# Approximate values from a learned model for known or invented materials (not simulated directly)

## Ca6Mg7 (R-3m, rhombohedral)
ML-r2SCAN meta-GGA results
stiffness matrix element C13: 15 GPa

## Ta4Nb4Rh (I4/mmm, tetragonal)
ML-r2SCAN meta-GGA results
stiffness matrix element C13: 156 GPa

## Cu2TeSO8 (P21/m)
ML-r2SCAN meta-GGA results
stiffness matrix element C13: 36 GPa

## C10H6BrN3O (P-1)
ML-r2SCAN+rVV10 results
stiffness matrix element C13: 11 GPa

## Bi3Ag2Al7 (Fmm2, orthorhombic)
ML-r2SCAN meta-GGA results
stiffness matrix element C13: 48 GPa

## C12H20MgN12Li2O18 (P-1, triclinic)
ML-r2SCAN+rVV10 results
stiffness matrix element C13: 24 GPa

## La2YMo6 (C2/m, monoclinic)
ML-r2SCAN meta-GGA results
stiffness matrix element C13: 81 GPa

## Ca4Ni3Cu (Pmm2, orthorhombic)
ML-r2SCAN meta-GGA results
stiffness matrix element C13: 28 GPa

## HgBeSe2 (Cm, monoclinic)
ML-r2SCAN meta-GGA results
stiffness matrix element C13: 44 GPa

## Y3Ti2ZnCoBi3C2 (P4/nmm, tetragonal)
ML-r2SCAN meta-GGA results
stiffness matrix element C13: 41 GPa

## NASICON-type RbZr2(AsO4)3
ML-r2SCAN meta-GGA results
stiffness matrix element C13: 69 GPa

## NiZnP (Pnma)
ML-r2SCAN meta-GGA results
stiffness matrix element C13: 102 GPa

## RbScHBP2O9 (P-1, triclinic)
ML-r2SCAN meta-GGA results
stiffness matrix element C13: 34 GPa

## Bi2Mg2CuP3 (P63/mmc, hexagonal)
ML-r2SCAN meta-GGA results
stiffness matrix element C13: 29 GPa

## FrNa3In3N3O14 (C2/c, monoclinic)
ML-r2SCAN meta-GGA results
stiffness matrix element C13: 34 GPa

## MgGa4S7 (P-3m1)
ML-r2SCAN+rVV10 results
stiffness matrix element C13: 7 GPa